Learned estimates of DFT results for materials that may not exist (not simulated directly).

Bi3SrAg4O12 [Im-3m] by ML-r2SCAN meta-GGA → unscreened plasma energy of free electrons 2.5 eV
ZrSc19MoN21 [Imm2] by ML-r2SCAN meta-GGA → unscreened plasma energy of free electrons 2.0 eV
Ru3Ge4As3 [Im-3m] by ML-r2SCAN+rVV10 → unscreened plasma energy of free electrons 2.1 eV
Hf5Sc5Pt6 [P2/m] by ML-r2SCAN meta-GGA → unscreened plasma energy of free electrons 2.1 eV
Au2MnMg [P4/mmm] by ML-r2SCAN meta-GGA → unscreened plasma energy of free electrons 7.2 eV
Zn2Pt2ZrSr [P-3m1] by ML-r2SCAN meta-GGA → unscreened plasma energy of free electrons 4.5 eV
InPdCa4 [C2/m] by ML-r2SCAN meta-GGA → unscreened plasma energy of free electrons 3.1 eV
Cr5Si [Cmmm] by ML-r2SCAN meta-GGA → unscreened plasma energy of free electrons 2.4 eV
Pd4Lu5La3 [Pmm2] by ML-r2SCAN meta-GGA → unscreened plasma energy of free electrons 2.4 eV
LiNb16Ga4Si2Pd [P4/mmm] by ML-r2SCAN meta-GGA → unscreened plasma energy of free electrons 3.0 eV
Sc5Nb3SbSe2S9 [C2/m] by ML-r2SCAN meta-GGA → unscreened plasma energy of free electrons 1.9 eV
Co3Ti2NiMg3 [P-62m] by ML-r2SCAN meta-GGA → unscreened plasma energy of free electrons 2.5 eV